Estimates, from a fitted model

For each compound: ML-estimated cell parameter a [Angstrom]; ML-estimated atomic volume [Å³ per atom]; ML-estimated melting point T_m [kelvin]
Cr<sub>3</sub>Pb<sub>5</sub>Br<sub>19</sub> (chromium lead bromide) (space group I4cm, tetragonal) is 9.79 30.3 710
YP<sub>3</sub> (yttrium phosphide) (space group Pm-3m, cubic) is 6.48 19.17 1400
NiAsPt (space group P4/nmm, tetragonal) is 4.067 13.83 1200
KCoAs3O9 (space group P-6c2) is 6.63 13.94 1200
SrTi<sub>4</sub>(FeO<sub>4</sub>)<sub>3</sub> (space group Im-3, cubic) is 6.41 10.59 1800
LiZnBN<sub>2</sub> (space group I4/mmm, tetragonal) is 4.225 11.51 1400
TaAlCu<sub>2</sub> intermetallic (space group Fm-3m, cubic) is 5.906 13.92 1500
PrTePt4 (space group P6/mmm) is 5.660 19.42 1900
LuAlCu intermetallic (space group P6<sub>3</sub>/mmc, hexagonal) is 6.122 18.17 1400
Cr<sub>3</sub>Fe<sub>3</sub>C (chromium iron carbide) (space group Fd-3m, cubic) is 10.99 10.62 1500
SrMo<sub>6</sub>O<sub>13</sub> (strontium molybdenum oxide) (space group R-3, rhombohedral) is 8.22 11.66 1700
ScKTe<sub>2</sub> (scandium potassium telluride) (space group R-3m, rhombohedral) is 4.267 32.0 1500
Sm3Mn2 (space group R-3) is 10.83 25.8 1000
MgYNiP<sub>2</sub> (magnesium yttrium nickel phosphide) (space group P3m1, trigonal) is 3.988 17.38 1600
MnAlIr<sub>2</sub> intermetallic (space group Fm-3m, cubic) is 6.066 13.79 2000
Sr7Ag3 (space group P63/mmc) is 9.47 40.3 810
potassium hexabromotitanate(IV) (space group Fm-3m, cubic) is 10.43 31.1 830
Mg1.9Zn0.1Si (space group Fm-3m) is 7.24 21.2 1300
YFePO (space group P4/nmm) is 3.783 14.80 1900
ZrIrIn (space group P63/mcm) is 7.56 18.98 1900
Nd<sub>9</sub>Sb<sub>5</sub>O<sub>5</sub> (space group P4/n, tetragonal) is 7.19 24.9 2000
Pr<sub>2</sub>AlSb<sub>3</sub> (praseodymium aluminum antimonide) (space group P-4m2, tetragonal) is 5.159 28.6 1600
TiBiRu intermetallic (space group F-43m, cubic) is 6.148 20.0 1500
Sr<sub>8</sub>Ga<sub>14.7</sub>Si<sub>27</sub>Ge<sub>4.3</sub> (space group Pm-3n, cubic) is 9.78 20.4 1100